# Output of a DFT surrogate for possibly hypothetical materials

Calculations on LiCoF$_4$ (Cmmm) with ML-r2SCAN+U yield an electron band mass of 7.0 m_0.

With ML-r2SCAN+rVV10, we obtain for Fr$_5$Sr$_3$PtBi$_3$ (Pmn2$_1$) an electron band mass of 0.212 m_0.

Calculations on Ac7Y5Ta4O28 (Pm) with ML-DFT-r2SCAN yield an electron band mass of 2.40 m_0.

With ML-DFT-r2SCAN, we obtain for Rb$_2$Li$_2$OsO$_4$ (P$\bar{1}$) an electron band mass of 20.4 m_0.

Calculations on strontium nitride hydride (Sr$_2$NH) (R$\bar{3}$m) with ML-DFT-r2SCAN yield an electron band mass of 0.68 m_0.

Calculations on Mg11Ta4O21 (P-3c1) with ML-r2SCAN+U yield an electron band mass of 2.38 m_0.

Calculations on ThW$_6$S$_8$ (C2/m) with ML-DFT-r2SCAN yield an electron band mass of 1.28 m_0.

With ML-r2SCAN+rVV10, we obtain for Tl$_2$La$_2$GeS$_6$ (C2/m) an electron band mass of 0.80 m_0.